ML-DFT (r2SCAN) predicts that cesium metatitanate (Cmce, no. 64) (at 300 kelvin) has a median heat-carrier lifetime of 3.5 ps.
ML-r2SCAN+rVV10 predicts that potassium trichloridocuprate(II) (C2/c, no. 15) (at 300 kelvin) has a median heat-carrier lifetime of 2.7 ps.